Machine-learning estimates, not calculations

* Ba2In2O5 (100)/LiRhO2 (10-14) junction: surrogate r2SCAN+rVV10 work of separation 1.86 J/m²
* hexagonal GaN (11-20)/Cu3VS4 (110) junction: surrogate r2SCAN+rVV10 work of separation 0.92 J/m²
* hexagonal MoS2 (0001)/PdF4 (010) junction: surrogate r2SCAN+rVV10 work of separation 0.51 J/m²
* Pnnm FeSe2(101) on F-43m ZnS(100): surrogate r2SCAN+rVV10 work of separation 0.44 J/m²
* Zr (0001) coating on ilmenite-type ZnTiO3 (10−14): surrogate r2SCAN+rVV10 (remark: this method failed a lab check: a work of adhesion's change between two substrates) work of separation 3.15 J/m²
* YPt2 (110)/YGa2 (10-11) junction: surrogate r2SCAN+rVV10 work of separation 2.86 J/m²
* Pm-3m TiRe(110) on Fm-3m CoSi2(110): surrogate r2SCAN+rVV10 work of separation 4.88 J/m²
* P21/m TaS3(10-1) on I41md NbP(103): surrogate r2SCAN+rVV10 work of separation 0.54 J/m²
* ScSi (111)/LaAsTe (001) junction: surrogate r2SCAN+rVV10 (remark: this method failed a lab check: work of separation) work of separation 1.05 J/m²
* HgIn (10-14)/OsSb2 (110) junction: surrogate r2SCAN+rVV10 (remark: this method failed a lab check: work of separation) work of separation 1.37 J/m²
* MgCu2 (100)/CaSO4 (010) junction: surrogate r2SCAN+rVV10 (remark: this method failed a lab check: work of separation) work of separation 0.7 J/m²
* Nb2B3 (010)/ferroelectric orthorhombic HfO2 (100) junction: surrogate r2SCAN+rVV10 (remark: this method failed a lab check: work of separation) work of separation 2.32 J/m²
* Im-3m Nb(110) on Fm-3m Ag(110): surrogate r2SCAN+rVV10 work of separation 2.86 J/m²
* TiSe (10-10)/TiSi2 (001) (Cmcm) junction: surrogate r2SCAN+rVV10 work of separation 1.83 J/m²
* Cu2ZnGeSe4 (001)/TmOI (001) junction: surrogate r2SCAN+rVV10 work of separation 0.43 J/m²
* Ta5N6 (10-10)/t-HfO2 (001) junction: surrogate r2SCAN+rVV10 (remark: this method failed a lab check: work of separation) work of separation 2.83 J/m²
* HfGe2 (010)/HoAs (100) junction: surrogate r2SCAN+rVV10 work of separation 1.5 J/m²
* NiS (11-20)/cubic BN (110) junction: surrogate r2SCAN+rVV10 (remark: this method failed a lab check: work of separation) work of separation 0.39 J/m²
* OsSb2 (010)/monoclinic BiVO4 (11-1) junction: surrogate r2SCAN+rVV10 work of separation 0.4 J/m²
* NdSe (100)/TiB (001) junction: surrogate r2SCAN+rVV10 work of separation 2.21 J/m²
* Ta2C (01-11)/Cu2O (110) junction: surrogate r2SCAN+rVV10 (remark: this method failed a lab check: work of separation) work of separation 2.93 J/m²
* P21/m HfS3(001) on F-43m TiNiSn(110): surrogate r2SCAN+rVV10 work of separation 1.49 J/m²
* Cmcm TaB(001) on P63/mmc Ru(0001): surrogate r2SCAN+rVV10 work of separation 5.12 J/m²
* I4/mcm Cr5B3(001) on F-43m CuBr(100): surrogate r2SCAN+rVV10 (remark: this method failed a lab check: work of separation) work of separation 2.49 J/m²
* TiB (001)/RbCaF3 (110) junction: surrogate r2SCAN+rVV10 (remark: this method failed a lab check: work of separation) work of separation 1.38 J/m²
* Ag (110)/BiSe2 (10-1) junction: surrogate r2SCAN+rVV10 (remark: this method failed a lab check: work of separation) work of separation 1.21 J/m²
* I4/mcm Hf2Ge(112) on Fd-3m SrPd2(111): surrogate r2SCAN+rVV10 work of separation 3.06 J/m²
* Hf3Te2 (001)/Pt (111) junction: surrogate r2SCAN+rVV10 work of separation 1.33 J/m²
* Ni(111) on Ta2O5(100) (B-type pentoxide structure): surrogate r2SCAN+rVV10 (remark: this method failed a lab check: a work of adhesion's change between two substrates) work of separation 1.22 J/m²
* P4/mmm SrNb4O6(001) on R-3m LaCuO2(01-12): surrogate r2SCAN+rVV10 (remark: this method failed a lab check: work of separation) work of separation 1.02 J/m²
* CuGaO2 (01-12)/ZnRh2O4 (100) junction: surrogate r2SCAN+rVV10 work of separation 1.42 J/m²
* TiAl (101) coating on rhenium diboride-type ReB2 (10−10): surrogate r2SCAN+rVV10 (remark: this method has passed no lab check, and failed one on pairs that react) work of separation 5.27 J/m²